ML-r2SCAN+rVV10 with HSE06 band edges gives a P2$_1$/m TiS$_3$(10$\bar{1}$)/Fd$\bar{3}$m Si(111) heterostructure, coincidence cell 2 a valence band discontinuity ΔE$_v$ (positive if higher in the film) of 0.19 eV.
ML-hybrid DFT (HSE06) predicts that Tl2NiTi2O6 [R-3] has a predicted E$_g$ of 3.34 eV.
ML-DFT (r2SCAN) predicts that CuGaBO$_4$ [Pnma] (at 300 K) has a monoisotopic lattice thermal conductivity of 8.1 W/(m K).
ML-DFT (r2SCAN) predicts that the a-ZrO$_2$–NbPt interface, interfacial oxygen 2 nm⁻² (remark: a learned potential made the glass) has an unrelaxed work of separation of 3.67 J m⁻².